Estimated by a model fitted to DFT

{"compound": "monoclinic ZrO2", "system": "selenium substituting for oxygen beside arsenic substituting for oxygen", "method": "ML-estimated HSE06", "complex binding energy, As_O(+5) + Se_O(0) → As_O–Se_O(+5) [eV]": 1.25}
{"compound": "wurtzite AlN", "system": "complex of the As-on-N substitution and C occupying one N site at nearest-neighbour separation", "method": "ML-estimated HSE06", "binding energy of the complex formed via As_N(+1) + C_N(+1) → As_N–C_N(+2) [eV]": 1.78}
{"compound": "bixbyite Y2O3", "system": "Sn-on-Y substitution and the Ag-on-Y substitution side by side", "method": "ML-estimated HSE06", "binding energy of the pair in charge state +1 [eV]": 0.5}
{"compound": "alpha-CaF2", "system": "single In atom replacing Ca in the first coordination shell of one W atom in place of a host Ca atom", "method": "estimated HSE06", "remark": "shallow levels aren't counted", "ε(+3/+2) above the valence band maximum [eV]": 4.91}
{"compound": "zinc-blende GaP", "system": "S on P's site next to Se on P's site", "method": "surrogate HSE06", "binding energy associated with S_P(+1) + Se_P(+1) + 2 e⁻ → S_P–Se_P(0) [eV]": -0.23}
{"compound": "IGZO (InGaZnO4)", "space_group": "P2/m, No. 10", "system": "pair made of a vanadium interstitial and a Ga vacancy, an ordered alloy", "method": "ML-HSE06", "Eb for Fermi level at the valence band maximum (positive means attraction) [eV]": 2.15}
{"compound": "LiTaO3", "space_group": "R3c", "system": "+3 state of Fe atom at an interstitial site, rhombohedral", "method": "ML-estimated HSE06", "activation energy for migration [eV]": 2.27}
{"compound": "wurtzite GaN", "space_group": "P63mc", "system": "B_Ga-Hf_Ga complex", "method": "estimated HSE06", "energy gain upon B_Ga(0) + Hf_Ga(+1) → B_Ga–Hf_Ga(+1) [eV]": 0.16}
{"compound": "bulk 2H-MoS2", "system": "nearest-neighbour pair of H at an interstitial site and In on the Mo sublattice", "method": "ML-estimated HSE06", "pair binding energy for a Fermi level at the conduction band's bottom [eV]": 0.42}
{"compound": "zinc-blende GaSb", "system": "Na_Ga substitutional defect and C occupying one Sb site side by side", "method": "estimated HSE06", "remark": "shallow levels aren't counted", "location of ε(-1/-2) above the valence band edge [eV]": 0.23}
{"compound": "InP", "space_group": "F-43m", "system": "Pd atom at an interstitial site [+1], zinc-blende", "method": "ML-estimated r2SCAN", "long-range migration barrier [eV]": 0.45}
{"compound": "alpha-Al2O3", "system": "H at an interstitial site next to a single Nb atom replacing Al", "method": "estimated HSE06", "remark": "shallow levels aren't counted", "+3/+2 ionization level above the VBM [eV]": 3.37}